crystal; symmetry; case; method; remark; result
orthorhombic LiTiNbO5; Pnma, orthorhombic; -; ML-r2SCAN; -; me* 2.24 m₀
orthorhombic HfPdGa2(100) surface; Pnma, orthorhombic; -; ML-r2SCAN; -; surface formation energy 1.72 J/m^2
monoclinic CsInTa2O7(100) surface; P2_1/c, monoclinic; from the bulk band edges; ML-r2SCAN; -; ionisation energy 4.21 eV
SiC(111)B [F-43m]/ZrSe3(001) stack; -; -; ML-r²SCAN+rVV10 with HSE06 band edges; -; Ev(film) - Ev(substrate) -0.41 eV
film of Al(001) on X1 oxyorthosilicate-type La2SiO5(−101); -; -; ML-r²SCAN+rVV10 with HSE06 band edges; -; Schottky barrier to the conduction band 2.15 eV
amorphous In0.22Te0.78; -; -; ML-r²SCAN+rVV10; a learned potential made the glass; Young's modulus (Y) 22.1 GPa
SrAg2F6; Cmcm; -; ML-r²SCAN0; -; high-frequency dielectric constant 2.66
β-Al0.25In0.25Ga1.5O3/β-Al0.75Ga1.25O3 interface, (−201) orientation, at the in-plane lattice constant of β-Al1.25In0.5Ga0.25O3; -; -; an ML model of a dielectric-dependent hybrid+SOC; this method failed a lab check; Ec(second layer) - Ec(first layer) 0.42 eV